# A fitted model's guesses

Crystal; Theory; Remark; Φ_m,eff [eV]
crystalline MoScN2 deposited on ZrO2; ML-r²SCAN; "a learned potential made the glass; this method failed a lab check"; 3.7
Ga3Be on amorphous SiO2; ML-r²SCAN; "a learned potential made the glass; this method failed a lab check"; 4.1
crystalline ReZr deposited on HfO2, with 2 O/nm² at the interface; ML-r²SCAN; "a learned potential made the glass; this method failed a lab check"; 3.6
InTc deposited on HfO2; ML-r²SCAN; "a learned potential made the glass; this method failed a lab check"; 4.0
Ir3Zr deposited on Al2O3; ML-r²SCAN; "a learned potential made the glass; this method failed a lab check"; 4.4
crystalline Nb3AlN4 deposited on HfO2, with 4.5 O/nm² at the interface; ML-r²SCAN; "a learned potential made the glass; this method failed a lab check"; 4.5
crystalline Nb3AuC4 deposited on HfO2; ML-r²SCAN; "a learned potential made the glass; this method failed a lab check"; 4.5
MnMo deposited on HfO2; ML-r²SCAN; "a learned potential made the glass; this method failed a lab check"; 3.9